These calculated values have been blurred a little, so none is exact

We ran approximate HSE on a nearest-neighbor Ti_Zr–N_O pair in monoclinic ZrO₂ (P2₁/c) (remark: N_O–Ti_Zr(+5) may not be converged) and found that its binding energy Eb for N_O••••• + Ti_Zr× → (N_O-Ti_Zr)••••• (positive means attraction) is 1.11 eV.
When a nearest-neighbor N_O–F_O pair in ferroelectric orthorhombic HfO₂ is calculated with approximate HSE, the (+/2+) charge transition level above the VBM is 1.58 eV.
We ran approximate HSE on a nearest-neighbor Ga_Si–C_Si pair in alpha-quartz SiO₂ (P3₂21) and found that its binding energy Eb for neutral defects (positive means attraction) is 1.04 eV.
We ran approximate HSE on a nearest-neighbor Zn_Al–Li_Al pair in w-AlN and found that its (3-/2-) charge transition level below the CBM is 2.75 eV.
When a nearest-neighbor v_O–Al_Zr pair in monoclinic ordered Hf₀.₅Zr₀.₅O₂ (Pc) (chemically ordered alloy) is calculated with approximate HSE, the (+/2+) charge transition level above the VBM is 0.48 eV.
When a nearest-neighbor Oᵢ–Al_Ga pair in monoclinic Ga₂O₃ is calculated with approximate HSE, the binding energy Eb for Fermi energy at the conduction band edge (positive means attraction) is 0.32 eV.
We ran approximate HSE on a nearest-neighbor C_N–C_N pair in β-Si₃N₄ (P6₃/m) and found that its binding energy Eb for Fermi energy at the valence band edge (positive means attraction) is -0.18 eV.
We ran approximate HSE on a nearest-neighbor Si_C–N_C pair in 4H-SiC (P6₃mc) and found that its binding energy Eb for Fermi energy at the conduction band edge (positive means attraction) is -0.01 eV.
We ran approximate HSE on a nearest-neighbor Ga_Ge–As_Ge pair in α-Ge and found that its binding energy Eb for As_Ge• + Ga_Ge′ → (As_Ge-Ga_Ge)× (positive means attraction) is 0.63 eV.